At the ML-r2SCAN+rVV10 with HSE06 band edges level, a Ba dopant on a K site (Ba_K) in Ag1 K2 S4 Sb1 (#34) (in the growth that favours it most) (remark: further charges may be stable) shows a formation energy with Fermi level in mid gap of 0.77 eV.
According to ML-r2SCAN, RbYbAs2O7·2H2O (#14) has a hole mass of 24.4 m_e.